Values estimated by a neural network for known or invented materials (not first-principles results)

Formula, Symmetry, Case, Functional, Remark, Result
V2ReCo, P4/mmm, (110) surface, ML-r2SCAN, -, surface energy 2.97 J/m2
Pt2GeAl (110), "Fm-3m, cubic", -, ML-RPBE, -, adsorption energy of CH3 by RPBE 0.88 eV
LaThCo4B4, "P4/mmm, tetragonal", "single B ↔ Co site swap, charge: 0", ML-r2SCAN, -, energy to exchange two nearby atoms 2.72 eV
non-crystalline ZrLaHfSrOx (Zr:La:Hf:Sr = 45:26:19:10), -, -, ML-r2SCAN with HSE06's shift, a learned potential made the glass; this method failed a lab check, predicted Tauc gap 5.27 eV
amorphous Ga8Ge8Te69Se15, -, -, ML-r2SCAN+rVV10, a learned potential made the glass, formation energy -0.03 eV/atom
SrSiTeO6, "P312, trigonal", -, ML-r2SCAN+U and HSE06, -, static dielectric constant 8.7
Ti3SeBr4Te3, "P-1, triclinic", -, ML-r2SCAN+U+rVV10, -, hole mass 1.07 m_e
"interface of InAlAs (81.25% In) with GaAsSb (18.75% Sb), strained to InP (001)", -, -, ML-HSE06 + spin-orbit coupling, this method failed a lab check, electron barrier from the first layer into the second 0.13 eV